Surrogate-model predictions

hexagonal Ti2GaN(0001) grown on orthorhombic BaPd(111) was studied in ML-r2SCAN+rVV10, where its ideal work of separation (W_sep) equals 2.7 J m-2.
trigonal Ta2C(10-10) grown on cubic MgAu(111) was studied in ML-r2SCAN+rVV10, where its ideal work of separation (W_sep) equals 3.3 J m-2.
Within ML-r2SCAN+rVV10, cubic YMg(110) grown on monoclinic Ir4Si5(001) is found to have an ideal work of separation (W_sep) of 3.2 J m-2.
P-3m1 Nd2O2Se(0001) on Fm-3m SrTe(100) was studied in ML-r2SCAN+rVV10, where its ideal work of separation (W_sep) equals 0.5 J m-2.
Within ML-r2SCAN+rVV10, tetragonal Cu2WS4(001) grown on tetragonal ZnGa2Se4(100) is found to have an ideal work of separation (W_sep) of 0.2 J m-2.
Within ML-r2SCAN+rVV10, cubic Ag(100) grown on cubic NiSi2(111) is found to have an ideal work of separation (W_sep) of 2 J m-2.
K(110) on top of Sr-terminated SrHfO3(010) (orthorhombic perovskite type) was studied in ML-r2SCAN+rVV10 (remark: this method failed a lab check: a work of adhesion's change between two substrates), where its separation work equals 0.4 J m-2.
Within ML-r2SCAN+rVV10, hexagonal Pd2Ge(11-21) grown on cubic NbRuSb(110) (remark: this method failed a lab check: work of separation) is found to have an ideal work of separation (W_sep) of 2.6 J m-2.